Approximate values: calculated results with some random noise added.

Entry for N incorporated on the O sublattice adjacent to Si incorporated on the Sc sublattice in cubic scandium sesquioxide (remark: N_O–Si_Sc(+6) may not be converged; the host may rearrange around N_O–Si_Sc(+6)): approximate PBE0 transition level ε(+6/+5) measured from the VBM = about 0.85 eV.
The approximate hybrid DFT (HSE06) data give the E_bind (positive if bound) for Fermi energy at mid-gap for B on Si's site next to interstitial Fe in diamond cubic Si (Fd-3m) as 0.60 eV.
In the case of Cu diffusing interstitially in ZrO2 (zirconium(IV) oxide) (P21/c, monoclinic, q=+2, unpaired electrons: 1), the 3D migration barrier from approximate hybrid DFT (HSE06) is about 3.0 eV.
Within the approximate r2SCAN+rVV10 with HSE06 band edges approximation, the n-type SBH for Fm-3m Pd(110) on Pna21 MgGeN2(010) (remark: this method failed a lab check: a barrier's change between two metals on one substrate) takes the value 2.92 eV.
In the case of AlSb (110) [F-43m] covered by NiSi2 (110) [Fm-3m] (remark: this method failed a lab check: a barrier's change between two metals on one substrate), the p-type SBH from approximate r2SCAN+rVV10 with HSE06 band edges is 0.14 eV.
When substitutional Tl on Ge or Si sites at the Si0.5Ge0.5/Si(001) interface (2D concentration of 1.69×10¹⁴ atoms per cm²) (remark: the alloy is an ordered stand-in) is treated with approximate hybrid DFT (HSE06), the dopant energy on the Si sublattice deep inside Si0.5Ge0.5, relative to the primary interface site is 0.0 eV.
With the approximate DFT (r2SCAN) functional, the E_bind (positive if bound) for Cl_{O}^0 + F_{i}^-1 -> (Cl_{O}-F_{i})^-1 for Cl incorporated on the O sublattice adjacent to F in an interstitial position in m-zirconium(IV) oxide (remark: F_i can rearrange into a lower defect) works out to 0.50 eV.
The value we adopt for the approximate DFT (r2SCAN) 3D migration barrier of F migration by the interstitial mechanism in BeO (P63mc, wurtzite, charge +1) (remark: At the highest saddle the closed shell isn't the lowest electronic state) is about 1.76 eV.
The approximate DFT (r2SCAN) prediction for the metastable transition level ε(-1/-2) measured from the VBM of C incorporated on the Al sublattice adjacent to Ti incorporated on the Al sublattice in α-aluminum(III) oxide (R-3c) (remark: C_Al–Ti_Al(-1) has rearranged away from the named sites) is 5.06 eV.
With exchange and correlation described by approximate DFT (r2SCAN), the dopant energy on the Ga sublattice deep inside GaAs, relative to the primary interface site for Mg replacing Al or Ga at the interface of Al0.25Ga0.75As grown on GaAs(001) (2D concentration of 1.56×10¹⁴ atoms per cm²) is 0.03 eV.
Property: transition level ε(+1/0) measured from the VBM; system: Ca on Al's site next to Y on Al's site in α-Al2O3 (R-3c); approximate PBE0 value: 1.17 eV.
Approximate DFT (r2SCAN) predicts the energy on the substitutional site in the first atomic layer of Si relative to the main interface site for Be replacing Ge or Si at the interface between Ge and the Si(001) substrate (2D concentration of 1.69×10¹⁴ atoms per cm²) to be about 0.48 eV.
With the approximate DFT (r2SCAN) functional, the rigid work of separation for a crystalline Ta3ZrN4 gate on a-Al2O3, interfacial oxygen 2 nm⁻² (remark: a learned potential made the glass) works out to 2.15 J/m2.
According to approximate HSE06+SOC, the impurity segregation energy from the bulk for P for Si in the film (site 19, with 7 Ti, 1 Ge and 1 Si as neighbours) at a contact of amorphous Ti0.50(Si,Ge)0.50 on Si0.5Ge0.5, wide sample 3 equals -0.89 eV.
